Machine-learning estimates for known or invented materials (not calculations)

With ML-HSE06 + spin-orbit coupling, we obtain for In0.25Ga0.75As0.75Sb0.25/Hg0.625Zn0.375Se on InP(110) (remark: this method failed a lab check) an E<sub>c</sub>(Hg<sub>0.625</sub>Zn<sub>0.375</sub>Se) - E<sub>c</sub>(In<sub>0.25</sub>Ga<sub>0.75</sub>As<sub>0.75</sub>Sb<sub>0.25</sub>) of -0.6 eV. Calculations on GaP/Zn0.1875Mg0.8125Se on GaAs(110) with ML-HSE06 + spin-orbit coupling (remark: this method failed a lab check) yield an E<sub>c</sub>(Zn<sub>0.1875</sub>Mg<sub>0.8125</sub>Se) - E<sub>c</sub>(GaP) of 0.2 eV. With ML-HSE06 + spin-orbit coupling, we obtain for the interface of MgS<sub>0.1875</sub>Se<sub>0.8125</sub> with In<sub>0.3125</sub>Al<sub>0.6875</sub>As<sub>0.75</sub>P<sub>0.25</sub> (substrate: InP(001)) (remark: this method failed a lab check) an E<sub>c</sub>(In<sub>0.3125</sub>Al<sub>0.6875</sub>As<sub>0.75</sub>P<sub>0.25</sub>) - E<sub>c</sub>(MgS<sub>0.1875</sub>Se<sub>0.8125</sub>) of -0.2 eV. With ML-HSE06 + spin-orbit coupling, we obtain for the interface of InAs with Zn<sub>0.125</sub>Mg<sub>0.875</sub>Se (substrate: InAs(001)) (remark: this method failed a lab check) an E<sub>c</sub>(Zn<sub>0.125</sub>Mg<sub>0.875</sub>Se) - E<sub>c</sub>(InAs) of 1.3 eV. Calculations on the interface of Zn<sub>0.875</sub>Cd<sub>0.0625</sub>Mg<sub>0.0625</sub>S with Hg<sub>0.3125</sub>Cd<sub>0.0625</sub>Mg<sub>0.625</sub>S (substrate: AlP(001)) with ML-HSE06 + spin-orbit coupling (remark: this method failed a lab check) yield an E<sub>c</sub>(Hg<sub>0.3125</sub>Cd<sub>0.0625</sub>Mg<sub>0.625</sub>S) - E<sub>c</sub>(Zn<sub>0.875</sub>Cd<sub>0.0625</sub>Mg<sub>0.0625</sub>S) of -0.8 eV. With ML-HSE06 + spin-orbit coupling, we obtain for the interface of Al<sub>0.5625</sub>Ga<sub>0.4375</sub>N with In<sub>0.3125</sub>Al<sub>0.6875</sub>N (substrate: Al<sub>0.1875</sub>Ga<sub>0.8125</sub>N(0001)) (remark: this method failed a lab check) an E<sub>c</sub>(In<sub>0.3125</sub>Al<sub>0.6875</sub>N) - E<sub>c</sub>(Al<sub>0.5625</sub>Ga<sub>0.4375</sub>N) of -0.9 eV. With ML-HSE06 + spin-orbit coupling, we obtain for the interface of Zn<sub>0.4375</sub>Mg<sub>0.5625</sub>Se with In<sub>0.8125</sub>Al<sub>0.1875</sub>As (substrate: GaAs(001)) (remark: this method failed a lab check) an E<sub>c</sub>(In<sub>0.8125</sub>Al<sub>0.1875</sub>As) - E<sub>c</sub>(Zn<sub>0.4375</sub>Mg<sub>0.5625</sub>Se) of -0.6 eV. Calculations on the interface of InAs with Al<sub>0.875</sub>Ga<sub>0.125</sub>As<sub>0.0625</sub>Sb<sub>0.9375</sub> (substrate: InP(001)) with ML-HSE06 + spin-orbit coupling (remark: this method failed a lab check) yield an E<sub>c</sub>(Al<sub>0.875</sub>Ga<sub>0.125</sub>As<sub>0.0625</sub>Sb<sub>0.9375</sub>) - E<sub>c</sub>(InAs) of 1.1 eV. With ML-HSE06 + spin-orbit coupling, we obtain for the interface of Si<sub>0.46875</sub>Ge<sub>0.53125</sub> with Si<sub>0.75</sub>Ge<sub>0.25</sub> (substrate: Si<sub>0.0625</sub>Ge<sub>0.9375</sub>(110)) (remark: this method failed a lab check) an E<sub>c</sub>(Si<sub>0.75</sub>Ge<sub>0.25</sub>) - E<sub>c</sub>(Si<sub>0.46875</sub>Ge<sub>0.53125</sub>) of -0.2 eV. With ML-HSE06 + spin-orbit coupling, we obtain for the interface of In<sub>0.0625</sub>Al<sub>0.6875</sub>Ga<sub>0.25</sub>As<sub>0.75</sub>Sb<sub>0.25</sub> with In<sub>0.75</sub>Ga<sub>0.25</sub>As<sub>0.8125</sub>P<sub>0.1875</sub> (substrate: In<sub>0.5</sub>Al<sub>0.5</sub>As(001)) (remark: this method failed a lab check) an E<sub>c</sub>(In<sub>0.75</sub>Ga<sub>0.25</sub>As<sub>0.8125</sub>P<sub>0.1875</sub>) - E<sub>c</sub>(In<sub>0.0625</sub>Al<sub>0.6875</sub>Ga<sub>0.25</sub>As<sub>0.75</sub>Sb<sub>0.25</sub>) of -0.9 eV. Calculations on the interface of In<sub>0.0625</sub>Ga<sub>0.9375</sub>As<sub>0.6875</sub>Sb<sub>0.3125</sub> with GaAs<sub>0.75</sub>P<sub>0.25</sub> (substrate: InP(001)) with ML-HSE06 + spin-orbit coupling (remark: this method failed a lab check) yield an E<sub>c</sub>(GaAs<sub>0.75</sub>P<sub>0.25</sub>) - E<sub>c</sub>(In<sub>0.0625</sub>Ga<sub>0.9375</sub>As<sub>0.6875</sub>Sb<sub>0.3125</sub>) of 0.1 eV. With ML-HSE06 + spin-orbit coupling, we obtain for the interface of Al<sub>0.625</sub>Ga<sub>0.375</sub>As with ZnSe<sub>0.6875</sub>Te<sub>0.3125</sub> (substrate: In<sub>0.125</sub>Ga<sub>0.875</sub>P(001)) (remark: this method failed a lab check) an E<sub>c</sub>(ZnSe<sub>0.6875</sub>Te<sub>0.3125</sub>) - E<sub>c</sub>(Al<sub>0.625</sub>Ga<sub>0.375</sub>As) of 0.1 eV. Calculations on the interface of In<sub>0.1875</sub>Al<sub>0.1875</sub>Ga<sub>0.625</sub>As<sub>0.3125</sub>Sb<sub>0.6875</sub> with Hg<sub>0.375</sub>Cd<sub>0.625</sub>S<sub>0.6875</sub>Te<sub>0.3125</sub> (substrate: CdS<sub>0.5</sub>Te<sub>0.5</sub>(001)) with ML-HSE06 + spin-orbit coupling (remark: this method failed a lab check) yield an E<sub>c</sub>(Hg<sub>0.375</sub>Cd<sub>0.625</sub>S<sub>0.6875</sub>Te<sub>0.3125</sub>) - E<sub>c</sub>(In<sub>0.1875</sub>Al<sub>0.1875</sub>Ga<sub>0.625</sub>As<sub>0.3125</sub>Sb<sub>0.6875</sub>) of -0.6 eV. Calculations on In0.5Ga0.5As0.25P0.75/Al0.4375Ga0.5625As on Ge(110) with ML-HSE06 + spin-orbit coupling (remark: this method failed a lab check) yield an E<sub>c</sub>(Al<sub>0.4375</sub>Ga<sub>0.5625</sub>As) - E<sub>c</sub>(In<sub>0.5</sub>Ga<sub>0.5</sub>As<sub>0.25</sub>P<sub>0.75</sub>) of 0.3 eV. Calculations on the interface of In<sub>0.4375</sub>Ga<sub>0.5625</sub>As with In<sub>0.3125</sub>Al<sub>0.6875</sub>As (substrate: GaAs(001)) with ML-HSE06 + spin-orbit coupling (remark: this method failed a lab check) yield an E<sub>c</sub>(In<sub>0.3125</sub>Al<sub>0.6875</sub>As) - E<sub>c</sub>(In<sub>0.4375</sub>Ga<sub>0.5625</sub>As) of 0.6 eV. Calculations on Mg0.25Zn0.75O/MgO on GaN(10−10) with ML-HSE06 + spin-orbit coupling (remark: this method failed a lab check) yield an E<sub>c</sub>(MgO) - E<sub>c</sub>(Mg<sub>0.25</sub>Zn<sub>0.75</sub>O) of 1.0 eV. Calculations on the interface of GaAs with In<sub>0.625</sub>Ga<sub>0.375</sub>P (substrate: InP(110)) with ML-HSE06 + spin-orbit coupling (remark: this method failed a lab check) yield an E<sub>c</sub>(In<sub>0.625</sub>Ga<sub>0.375</sub>P) - E<sub>c</sub>(GaAs) of 0.2 eV. Calculations on the interface of AlAs<sub>0.875</sub>Sb<sub>0.125</sub> with GaAs (substrate: InP(001)) with ML-HSE06 + spin-orbit coupling (remark: this method failed a lab check) yield an E<sub>c</sub>(GaAs) - E<sub>c</sub>(AlAs<sub>0.875</sub>Sb<sub>0.125</sub>) of -0.4 eV. With ML-HSE06 + spin-orbit coupling, we obtain for the interface of GaAs with In<sub>0.75</sub>Al<sub>0.25</sub>As (substrate: InAs<sub>0.625</sub>P<sub>0.375</sub>(110)) (remark: this method failed a lab check) an E<sub>c</sub>(In<sub>0.75</sub>Al<sub>0.25</sub>As) - E<sub>c</sub>(GaAs) of 0.3 eV. Calculations on Hg0.6875Cd0.3125S0.8125Se0.1875/Hg0.5625Cd0.4375S on AlAs0.125Sb0.875(001) with ML-HSE06 + spin-orbit coupling (remark: this method failed a lab check) yield an E<sub>c</sub>(Hg<sub>0.5625</sub>Cd<sub>0.4375</sub>S) - E<sub>c</sub>(Hg<sub>0.6875</sub>Cd<sub>0.3125</sub>S<sub>0.8125</sub>Se<sub>0.1875</sub>) of 0.2 eV. With ML-HSE06 + spin-orbit coupling, we obtain for the interface of In<sub>0.6875</sub>Al<sub>0.25</sub>Ga<sub>0.0625</sub>As<sub>0.5625</sub>P<sub>0.4375</sub> with AlP<sub>0.125</sub>Sb<sub>0.875</sub> (substrate: InP(001)) (remark: this method failed a lab check) an E<sub>c</sub>(AlP<sub>0.125</sub>Sb<sub>0.875</sub>) - E<sub>c</sub>(In<sub>0.6875</sub>Al<sub>0.25</sub>Ga<sub>0.0625</sub>As<sub>0.5625</sub>P<sub>0.4375</sub>) of 0.5 eV. With ML-HSE06 + spin-orbit coupling, we obtain for the interface of MgO with In<sub>0.375</sub>Ga<sub>0.625</sub>P (substrate: InP(001)) (remark: this method failed a lab check) an E<sub>c</sub>(In<sub>0.375</sub>Ga<sub>0.625</sub>P) - E<sub>c</sub>(MgO) of -0.9 eV. Calculations on the interface of In<sub>0.1875</sub>Ga<sub>0.8125</sub>As<sub>0.5625</sub>P<sub>0.4375</sub> with GaAs<sub>0.875</sub>Sb<sub>0.125</sub> (substrate: GaP<sub>0.8125</sub>Sb<sub>0.1875</sub>(001)) with ML-HSE06 + spin-orbit coupling (remark: this method failed a lab check) yield an E<sub>c</sub>(GaAs<sub>0.875</sub>Sb<sub>0.125</sub>) - E<sub>c</sub>(In<sub>0.1875</sub>Ga<sub>0.8125</sub>As<sub>0.5625</sub>P<sub>0.4375</sub>) of -0.1 eV. Calculations on Zn0.3125Cd0.6875Se/AlAs0.6875Sb0.3125 on InP0.9375Sb0.0625(110) with ML-HSE06 + spin-orbit coupling (remark: this method failed a lab check) yield an E<sub>c</sub>(AlAs<sub>0.6875</sub>Sb<sub>0.3125</sub>) - E<sub>c</sub>(Zn<sub>0.3125</sub>Cd<sub>0.6875</sub>Se) of 0.9 eV.